Surrogate-model predictions

Crystal	Functional	Remark	Result
Pnnm NiSb2(101) on P63/mmc PtSn(10-11)	ML-r²SCAN+rVV10	-	work per unit area to separate the interface into two free surfaces 1.9 J/m2
hexagonal WC(10-10)/cubic TbMg(100) interface	ML-r²SCAN+rVV10	-	work per unit area to separate the interface into two free surfaces 3.9 J/m2
cubic FeNi<sub>3</sub>(110)/monoclinic Nb<sub>2</sub>Se(001) interface	ML-r²SCAN+rVV10	-	work per unit area to separate the interface into two free surfaces 2.92 J/m2
orthorhombic V<sub>2</sub>B<sub>3</sub>(010)/hexagonal BN(0001) interface	ML-r²SCAN+rVV10	this method failed a lab check: work of separation	work per unit area to separate the interface into two free surfaces 1.3 J/m2
P4/mbm Hf3Si2(100) on P6/mmm CoSn(20-21)	ML-r²SCAN+rVV10	-	work per unit area to separate the interface into two free surfaces 3.24 J/m2
tetragonal Fe<sub>2</sub>B(101)/trigonal SrMg<sub>2</sub>Bi<sub>2</sub>(0001) interface	ML-r²SCAN+rVV10	this method failed a lab check: work of separation	work per unit area to separate the interface into two free surfaces 1.54 J/m2
Na(110) on KBr(110) (rock salt structure)	ML-r²SCAN+rVV10	this method failed a lab check: a work of adhesion's change between two substrates	reversible work per unit area to separate the interface into two free surfaces 0.22 J/m2
P63/mmc VP(10-10) on Pnma CoB(110)	ML-r²SCAN+rVV10	-	work per unit area to separate the interface into two free surfaces 3.87 J/m2
orthorhombic ScAlN<sub>2</sub>(110) [wurtzite (10-10)]/rhombohedral GaF<sub>3</sub>(10-14) interface	ML-r²SCAN+rVV10	-	work per unit area to separate the interface into two free surfaces 2.75 J/m2
C2/m Pt3Si(10-1) on Cmc21 Bi2GeO5(100)	ML-r²SCAN+rVV10	this method failed a lab check: work of separation	work per unit area to separate the interface into two free surfaces 1.77 J/m2
orthorhombic ScSi(111)/SiC(111)B (F-43m) interface	ML-r²SCAN+rVV10	this method failed a lab check: work of separation	work per unit area to separate the interface into two free surfaces 2.92 J/m2
trigonal Ti<sub>3</sub>O(0001)/hexagonal Ru<sub>2</sub>B<sub>3</sub>(10-11) interface	ML-r²SCAN+rVV10	-	work per unit area to separate the interface into two free surfaces 5.86 J/m2